Estimated by a model fitted to DFT

[ML-predicted r2SCAN] litharge-type SnO, Br in interstitial configuration, q = +3: hopping barrier for long-range diffusion = 0.77 eV
[ML-predicted r2SCAN] In2O3 [Ia-3], substitutional Se on the O sublattice diffusing with a O vacancy, q = +2, bixbyite: diffusion barrier = 2.21 eV
[ML-predicted HSE06] zinc-blende CdTe, vacancy-assisted S on Te sites (with V_Te) in charge state 0: migration energy = 1.66 eV
[surrogate r2SCAN] 3C-SiC, N_int [+2]: migration enthalpy = 2.52 eV
[surrogate r2SCAN] zircon, ZrSiO4, interstitial N atoms in charge state +1: migration energy = 1.76 eV
[ML-r2SCAN] SnO2, interstitial Mo in charge state +6, rutile: migration enthalpy = 1.29 eV
[surrogate r2SCAN] bulk hexagonal BN, mobile interstitial Ge with charge +1: activation energy for migration = 0.3 eV
[ML-estimated r2SCAN] cuprite Cu2O, interstitial S atom in the 0 charge state: migration enthalpy = 0.5 eV
[surrogate r2SCAN] SrTiO3 [I4/mcm], Ga_i, q = +1, tetragonal: hopping barrier for long-range diffusion = 0.96 eV
[estimated r2SCAN] Sc2O3 [Ia-3], Na migration by the vacancy mechanism, bixbyite, on Sc's site, paired with a vacancy of Sc, charge -5: activation energy for migration = 2.34 eV
[ML-predicted r2SCAN] HfO2 [P21/c], interstitially diffusing In with charge +1, monoclinic: energy barrier for diffusion (excluding formation) = 2.18 eV
[ML-predicted r2SCAN] HfSiO4 [I41/amd], interstitial Ta atoms in the +4 charge state, zircon-type: activation energy for migration = 0.92 eV
[ML-predicted r2SCAN] Ga2O3, Cr interstitial [0], β-phase: energy barrier for diffusion (excluding formation) = 0.31 eV
[ML-HSE06] zinc-blende ZnSe, vacancy-assisted Si on Zn sites (with V_Zn) in charge state 0: migration enthalpy = 1.91 eV
[ML-r2SCAN] Al2O3 [C2/m], Y interstitial, q = +1, θ-phase: diffusion barrier = 1.23 eV
[ML-predicted r2SCAN] BAs, Cu(B) diffusing via V(B) [-1], zinc-blende: migration energy = 3.49 eV